crystal; symmetry; case; theory; remark; result
MgV2O6; P63/mcm; at 300 K; ML-r2SCAN; -; isotopically pure lattice thermal conductivity 4.7 W/(m K)
CuLa3Pd2Sn3; P-62m, #189; -; ML-r2SCAN; -; shear modulus 39.2 GPa
GeMgO3; Cmme, #67; (010) slab; ML-r2SCAN; -; ionization potential 7.14 eV
Co0.55Si0.29C0.16 glass (ρ = 2.738 g/cm³); -; -; ML-r2SCAN+rVV10; a learned potential made the glass; formation energy 0.14 eV/atom
Ge2SeTe7Tl4; P21, #4; -; ML-r2SCAN+rVV10; without LO-TO splitting; highest zone-center phonon 264 cm-1
amorphous SiO2–HfO2 dielectric stack incorporating a layer of Yb–Gd–O with cation fractions of 75% Yb and 25% Gd; -; -; ML-r2SCAN; "a learned potential made the glass; this method failed a lab check; the HfO2 is largely crystalline"; threshold shift -0.326 V
monoclinic ZnSiO3 (110)/trigonal AgScSe2 (10-10) heterojunction; -; -; ML-r2SCAN+rVV10 with HSE06 band edges; -; valence offset (film less substrate) -3.33 eV
As31Ga16In16Sb; Fmm2, #42; (010) slab; ML-r2SCAN; -; surface energy 0.62 J/m2
tetragonal SrCu2O2 (100)/cubic CaF2 (111) heterojunction, lattice match 3; -; -; ML-r2SCAN+rVV10 with HSE06 band edges; -; valence offset (film less substrate) 5.12 eV
AgGeInTe4; I-4, #82; -; ML-r2SCAN and r2SCAN+rVV10; -; electronic permittivity 10.8
Cr2NPt; P21/m, #11; Pt_Cr + Cr_Pt antisite pair, charge: 0; ML-r2SCAN; -; energy to exchange two nearby atoms 2.45 eV
NaBrF4; C2/c; -; ML-r2SCAN; -; hole mass 11.8 m_e
AuCrS4; P2/m; (10-1) surface; ML-r2SCAN+rVV10; -; work function 5.72 eV
AsGeRu2; Pmc21, #26; -; ML-r2SCAN; -; shear modulus 98 GPa
Cu2O; Pn-3m; N on O's site; ML-HSE06; further charges may be stable; transition level above valence band (+1/0) 0.03 eV
B12BrH12Rb3; R-3m, #166; -; ML-r2SCAN; -; hole mass 3.3 m_e
F6RaTc; R-3m, #166; -; ML-r2SCAN; without LO-TO splitting; highest zone-center phonon 614 cm-1
Co3Ti4; I4/mmm, #139; -; ML-r2SCAN, from the Fermi surface; -; mean plasma frequency 3.70 eV
LaTiZn; I4/mmm, #139; (101) slab; ML-r2SCAN; -; work function 2.91 eV
Ga0.85Zn0.11Sn0.04O1.47 glass; -; -; ML-r2SCAN+rVV10; a learned potential made the glass; Young's modulus 115 GPa
amorphous Si0.8La0.2O1.16N0.5 on SiGe; -; -; ML-r2SCAN with hybrid band edges; "a learned potential made the glass; this method failed a lab check"; electron barrier 2.70 eV
Si0.83Sr0.17O1.83 glass; -; -; ML-r2SCAN with HSE06's shift; "a learned potential made the glass; this method failed a lab check"; predicted Tauc gap 6.70 eV
Sc2Se6Tl3U; C2/m, #12; -; ML-r2SCAN and r2SCAN+rVV10; -; electronic permittivity 9.6
Ge (001) contacted by Ca2N; -; -; ML-r2SCAN with HSE06 band edges; this method failed a lab check; electron barrier 0.41 eV
B2Li2S3Te; Cc, #9; (010) slab; ML-r2SCAN; -; surface energy 0.31 J/m2
β-AlIn0.25Ga0.75O3–β-Al0.25In0.5Ga1.25O3 heterointerface grown on β-Ga2O3(−201); -; -; an ML model of a dielectric-dependent hybrid+SOC; this method failed a lab check; electron barrier from the first layer into the second -0.67 eV
O-terminated diamond (110) contacted by YIn; -; -; ML-r2SCAN with HSE06 band edges; this method failed a lab check; electron barrier 3.84 eV
Na in Pd at 650 K; -; -; ML-r2SCAN; -; free energy of segregation to grain boundaries -0.23 eV
SiGe (90.625% Ge)–SiGe (40.625% Ge) heterointerface grown on Si0.5Ge0.5(001); -; -; ML-HSE06+SOC; this method failed a lab check; hole barrier from the first layer into the second 0.49 eV
O4ScY; P-421m, #113; -; ML-r2SCAN+rVV10; -; bulk modulus 171 GPa
RuTi5Zn4; P4/mmm, #123; (001) slab; ML-RPBE; -; adsorption energy of H by RPBE -0.66 eV
In0.125Al0.875As/In0.875Ga0.125Sb on CdTe(110); -; -; ML-HSE06+SOC; this method failed a lab check; electron barrier from the first layer into the second 0.21 eV